These calculated values have been blurred a little, so none is exact

Within approximate HSE06, a complex of a niobium substitutional on tungsten and the hydrogen interstitial in tungstenite (WS2) [P6_3/mmc, No. 194] is found to have an E_bind (energy released on pairing) for neutral pair from neutral constituents of 1.89 eV. A complex of a hafnium substitutional on yttrium and a silicon substitutional on yttrium in C-type Y2O3 was studied in approximate HSE06, where its acceptor level (0/−) above E_v equals 5.62 eV. A complex of an oxygen substitutional on nitrogen and a vacancy on the nitrogen sublattice in β-Si3N4 was studied in approximate HSE06 (remark: O_N–v_N(-2) has rearranged away from the named sites; the host may rearrange around O_N–v_N(-3)), where its triple acceptor level (2−/3−) above E_v equals 4.79 eV. Within approximate HSE06, a complex of a fluorine substitutional on oxygen and a zirconium substitutional on hafnium in HfO2 [Pca2_1, No. 29] is found to have a donor level (+/0) above E_v of 5.34 eV. A complex of a sulfur substitutional on nitrogen and a zinc substitutional on gallium in GaN was studied in approximate HSE06, where its E_bind (energy released on pairing) for p-type limit, E_F = E_v equals 0.59 eV. Be on B's site next to O on N's site in BN [F-43m] was studied in approximate HSE06 (remark: at or just beyond a band edge in HSE06), where its transition level (0/2−) above E_v equals 5.8 eV. Within approximate HSE06, a complex of a chlorine substitutional on oxygen and a fluorine substitutional on oxygen in baddeleyite (ZrO2) is found to have a transition level (0/2−) above E_v of 5.24 eV. A complex of a silicon antisite on the carbon site and interstitial carbon in 4H-SiC was studied in approximate HSE06 (remark: Si_C–C_i(+4) has rearranged away from the named sites; Si_C–C_i(+4) may not be converged), where its E_bind (energy released on pairing) for (Si_C–C_i)⁴⁺ formed from Si_C⁺ + C_i²⁺ + h⁺ equals 5.3 eV. Within approximate r2SCAN, cobalt interstitial migration in Ga2O3 [C2/m, No. 12] (β-phase, 1+ charge state, unpaired electrons: 2) is found to have a barrier to migration in the [0 1 0] direction of 0.09 eV. V_In-mediated B_In diffusion in InP (3- charge state) was studied in approximate HSE06, where its migration barrier in all three dimensions equals 3.07 eV. A complex of a hafnium substitutional on aluminum and a silicon substitutional on aluminum in AlN was studied in approximate HSE06, where its E_bind (energy released on pairing) for E_F = E_v + E_g/2 equals -0.49 eV. Within approximate HSE06, bromine interstitial migration in ZnSe (1- charge state) is found to have a migration barrier in all three dimensions of 0.48 eV. Within approximate HSE06, F on O's site next to a vacancy of O in rhombohedral LaAlO3 [R-3c] is found to have an E_bind (energy released on pairing) for E_F = E_v + E_g/2 of 0.2 eV. Al on Sc's site next to Al on Sc's site in cubic Sc2O3 [Ia-3] was studied in approximate HSE06, where its E_bind (energy released on pairing) for (Al_Sc–Al_Sc)⁺ formed from Al_Sc⁰ + Al_Sc⁺ equals -0.01 eV. A complex of a carbon substitutional on oxygen and the copper interstitial in α-Al2O3 was studied in approximate HSE06 (remark: the host may rearrange around C_O–Cu_i(-3); the host may rearrange around Cu_i(-1); a level of C_O–Cu_i may be missing), where its E_bind (energy released on pairing) for (C_O–Cu_i)³⁻ formed from C_O²⁻ + Cu_i⁻ equals 0.78 eV. A complex of an yttrium substitutional on tin and a vacancy on the tin sublattice in romarchite (SnO) was studied in approximate HSE06, where its E_bind (energy released on pairing) for (Y_Sn–V_Sn)⁻ formed from Y_Sn⁺ + V_Sn²⁻ equals 0.64 eV. Within approximate HSE06, a complex of a carbon substitutional on silicon and a tin substitutional on silicon in alpha-quartz SiO2 is found to have an E_bind (energy released on pairing) for (C_Si–Sn_Si)⁰ formed from C_Si⁰ + Sn_Si⁰ of 0.21 eV. A complex of a carbon substitutional on oxygen and the hydrogen interstitial in HfZrO4 [Pc, No. 7] (an ordered alloy) was studied in approximate HSE06 (remark: the host may rearrange around C_O–H_i(+7); C_O–H_i(+7) may not be converged; the host may rearrange around C_O(+6); C_O(+6) may not be converged), where its E_bind (energy released on pairing) for (C_O–H_i)⁷⁺ formed from C_O⁶⁺ + H_i⁺ equals -0.35 eV. Within approximate HSE06, a complex of a phosphorus substitutional on silicon and the oxygen interstitial in zinc-blende SiGe (an ordered alloy) (remark: P_Si–O_i(+1) can rearrange into a lower defect; P_Si(+1) can rearrange into a lower defect) is found to have an E_bind (energy released on pairing) for p-type limit, E_F = E_v of 0.7 eV. A complex of an aluminum substitutional on silicon and a carbon substitutional on nitrogen in sinoite (Si2N2O) was studied in approximate HSE06, where its E_bind (energy released on pairing) for (Al_Si–C_N)²⁻ formed from Al_Si⁻ + C_N⁻ equals -1.38 eV. F on O's site next to Y on Ti's site in anatase TiO2 [I41/amd] was studied in approximate HSE06, where its E_bind (energy released on pairing) for (F_O–Y_Ti)⁰ formed from F_O⁺ + Y_Ti⁻ equals 0.47 eV. A complex of an yttrium substitutional on lanthanum and the hydrogen interstitial in hexagonal La2O3 was studied in approximate HSE06, where its E_bind (energy released on pairing) for neutral pair from neutral constituents equals 0.31 eV. Within approximate HSE06, a complex of an aluminum substitutional on germanium and an arsenic substitutional on germanium in rutile GeO2 (remark: at or just beyond a band edge in HSE06) is found to have a transition level (0/2−) above E_v of 4.3 eV. Sulfur interstitial migration in InGaZnO4 [P2/m, No. 10] (ordered crystalline, neutral charge state) was studied in approximate HSE06, where its barrier to migration in the [0 1 0] direction equals 0.27 eV. A complex of a phosphorus substitutional on silicon and a vacancy on the oxygen sublattice in zircon-type HfSiO4 was studied in approximate HSE06, where its transition level (3+/+) above E_v equals 2.11 eV. Ga on Sn's site next to Zn on Sn's site in rutile SnO2 [P42/mnm] was studied in approximate HSE06, where its E_bind (energy released on pairing) for (Ga_Sn–Zn_Sn)²⁻ formed from Ga_Sn⁻ + Zn_Sn⁻ equals 0.49 eV. A complex of a fluorine substitutional on oxygen and a phosphorus substitutional on silicon in zircon-type ZrSiO4 was studied in approximate HSE06, where its transition level (2+/0) above E_v equals 3.93 eV. Within approximate HSE06, a complex of a niobium substitutional on molybdenum and a phosphorus substitutional on sulfur in 2H-MoS2 [P6_3/mmc, No. 194] is found to have an E_bind (energy released on pairing) for (Nb_Mo–P_S)⁰ formed from Nb_Mo⁻ + P_S⁻ + 2 h⁺ of 0.25 eV. A boron substitutional on magnesium in MgO was studied in approximate HSE06, where its donor level (+/0) above E_v equals 5.33 eV.